# Estimates from a network trained on simulations

When Ba2U3O11 in Cm is calculated with ML-r2SCAN+U and HSE06, the static ε_r is 16.7.
We ran ML-r2SCAN+U+rVV10 and HSE06 on K2LiPuBr6 in P2_1/c and found that its static ε_r is 7.6.
We ran ML-r²SCAN on KAlGe3O8 in Cm and found that its static ε_r is 9.6.
We ran ML-r²SCAN on Rb2MoO4 in Cc and found that its static ε_r is 6.42.
When C14H13N3O in P2_1 is calculated with ML-r²SCAN, the static ε_r is 3.87.
When Ba2AsF7 in C2/c is calculated with ML-r2SCAN0, the static ε_r is 9.0.
When Mo7As12RuS28 in C2 is calculated with ML-r²SCAN, the static ε_r is 10.5.
When ZnAlAsSe in R3m is calculated with ML-r²SCAN, the static ε_r is 10.1.